{"formula": "NaAc₃GeS₃", "sg": "Pm3̄m", "xc": "ML-r2SCAN", "rigidity modulus [GPa]": 36.5}
{"formula": "ordered In₀.₂₅Al₀.₇₅P", "sg": "P4̄3m", "case": "Al vacancy diffusion, ion charge: 3, path: the easiest", "xc": "ML-HSE06 on a learned potential's paths", "migration barrier E_m [eV]": 1.91}
{"formula": "InMo₂C₄", "sg": "I4̄2m", "xc": "ML-r2SCAN", "enthalpy of formation [eV per atom]": 0.23}
{"formula": "(210)-oriented Y₃Sc₁₂TaN₄ surface", "sg": "Pm3̄m", "xc": "ML-r²SCAN+rVV10", "workfunction [eV]": 3.22}